Surrogate-model predictions

ML-predicted r2SCAN gives manganese migration by the interstitial mechanism in GaSb in F-43m (zinc-blende, charge +2) a migration barrier of 0.57 eV.

estimated r2SCAN gives Te on O moving with a neighbouring V_O [+2] in GeO2 in P42/mnm (rutile) a kinetic barrier to long-range diffusion of 3.05 eV.

estimated HSE06 gives Fe atom at an interstitial site, q = 0 in tetragonal ZrO2 a kinetic barrier to long-range diffusion of 1.38 eV.

estimated DFT-r2SCAN gives vanadium diffusing interstitially in 4H-SiC (charge state +2) a migration barrier of 2.92 eV.

estimated r2SCAN predicts that diffusing In interstitials carrying total charge +1 in fluorite CaF2 has an energy barrier for diffusion (excluding formation) of 1.19 eV.

ML-predicted r2SCAN gives interstitial Pt, q = 0 in zinc-blende ZnSe a kinetic barrier to long-range diffusion of 0.72 eV.

ML-estimated r2SCAN predicts that interstitial Bi in the +1 charge state in SiO2 (α-quartz) has a hopping barrier for long-range diffusion of 0.48 eV.

ML-r2SCAN gives diffusing Sb interstitials [-1] in ZnTe (zinc-blende) a migration enthalpy of 0.68 eV.

ML-HSE06 predicts that the 0 state of substitutional S on the O sublattice diffusing with a O vacancy in ZrSiO4 in I41/amd (zircon-type) has a migration enthalpy of 4.17 eV.

ML-HSE06 predicts that Ta atom at an interstitial site carrying total charge +3 in rutile TiO2 has an energy barrier for diffusion (excluding formation) of 1.88 eV.

ML-predicted r2SCAN gives B-site Hf with an adjacent B vacancy, q = 0 in zinc-blende BAs a migration energy of 4.04 eV.

estimated HSE06 gives W migration by the vacancy mechanism in CdTe in F-43m (zinc-blende, on Cd's site, paired with a vacancy of Cd, charge 0) a migration energy of 1.82 eV.

estimated HSE06 predicts that interstitial Cu in charge state +2 in bixbyite Y2O3 has a hopping barrier for long-range diffusion of 0.94 eV.

ML-estimated r2SCAN gives Sc migration by the interstitial mechanism in ZnO in P63mc (wurtzite, charge +3) a migration enthalpy of 1.2 eV.

ML-r2SCAN gives interstitial F atoms carrying total charge +1 in Ge (diamond-cubic) a rate-limiting migration barrier of 1.34 eV.

ML-HSE06 gives Sr_Ga bound to a nearest-neighbour Ga vacancy, q = -4 in β-Ga2O3 an energy barrier for diffusion (excluding formation) of 2.38 eV.